At the ML-r2SCAN+rVV10 with HSE06 band edges level, MgO<sub>2</sub>H<sub>2</sub> (0001) [P-3m1] grown on Sr<sub>2</sub>TiO<sub>4</sub> (001) [I4/mmm] shows a VBO (MgO<sub>2</sub>H<sub>2</sub> − Sr<sub>2</sub>TiO<sub>4</sub>) of -1.66 eV.
At the ML-r2SCAN+rVV10 with HSE06 band edges level, LiTa<sub>3</sub>O<sub>8</sub> (010) [C2/c] grown on AlAs (110) [F-43m] shows a VBO (LiTa<sub>3</sub>O<sub>8</sub> − AlAs) of -3.74 eV.
At the ML-r2SCAN+rVV10 with HSE06 band edges level, Pnma MgB4(001) on P3121 BiPO4(10-10) shows a VBO (MgB<sub>4</sub> − BiPO<sub>4</sub>) of 3.61 eV.
At the ML-r2SCAN+rVV10 with HSE06 band edges level, Bi<sub>4</sub>Te<sub>3</sub> (10-14) [R-3m] grown on AlSb (110) [F-43m] shows a VBO (Bi<sub>4</sub>Te<sub>3</sub> − AlSb) of 0.33 eV.
At the ML-r2SCAN+rVV10 with HSE06 band edges level, BaO (100) [Fm-3m] grown on Ta<sub>3</sub>N<sub>5</sub> (110) [Cmcm], fit 2 shows a VBO (BaO − Ta<sub>3</sub>N<sub>5</sub>) of -0.91 eV.
According to ML-r2SCAN+rVV10 with HSE06 band edges, KNbO<sub>3</sub> (010) [Amm2] grown on SiC<sub>2</sub>N<sub>4</sub> (111) [Pn-3m] has a VBO (KNbO<sub>3</sub> − SiC<sub>2</sub>N<sub>4</sub>) of -0.91 eV.
At the ML-r2SCAN+rVV10 with HSE06 band edges level, R-3m Bi2Se3(0001) on P63/mmc CuScO2(11-20) shows a VBO (Bi<sub>2</sub>Se<sub>3</sub> − CuScO<sub>2</sub>) of -0.41 eV.
According to ML-r2SCAN+rVV10 with HSE06 band edges, Fm-3m KH(100) on Fd-3m C(110) has a VBO (KH − C) of 1.07 eV.